Neural-network predictions:

[ML-DFT-r2SCAN] In3Ag2K in No. 191 (remark: without LO-TO splitting): ω_max(Γ) = 163 cm^-1
[ML-HSE06 + SOC] junction between In0.3125Al0.6875P0.5Sb0.5 and ZnTe on a (001) GaAs substrate (remark: this method failed a lab check): conduction band offset ΔEc (positive if lower in In0.3125Al0.6875P0.5Sb0.5) = 0.50 eV
[ML-DFT-r2SCAN] In3Zn3Be5Sc3O17(111) surface in No. 65: ionization potential = 5.93 eV
[ML-r2SCAN+rVV10] Cu(111)/TiB(101) (remark: this method failed a lab check): interfacial cleavage energy = 3.45 J/m²
[ML-DFT-r2SCAN] AlNi5La12 in No. 71, neutral Va_La, La-rich: formation enthalpy = 1.24 eV
[ML-r2SCAN+rVV10] Nb(110) on PbF2(111) (fluorite structure) (remark: this method failed a lab check): interfacial cleavage energy = 1.42 J/m²
[ML-DFT-r2SCAN] Co3Sc9Dy4 in No. 194: ΔHf = -0.07 eV per atom
[ML-DFT-r2SCAN] B7AsP6(01-18) surface in No. 146: ionization potential = 5.48 eV